Surrogate-model predictions

Crystal, Space group, System, Method, Result
diamond, -, +2 state of Co on interstitial sites, ML-r2SCAN, kinetic barrier to long-range diffusion 1.17 eV
α-quartz SiO2, -, F_int in charge state +1, ML-estimated r2SCAN, migration enthalpy 1.45 eV
CdTe, F-43m, "Ta_Cd + V_Cd complex in the -2 charge state, zinc-blende", ML-HSE06, migration barrier 1.41 eV
wurtzite ZnO, -, In substituting Zn and migrating via a Zn vacancy with charge -1, estimated r2SCAN, energy barrier for diffusion (excluding formation) 1.29 eV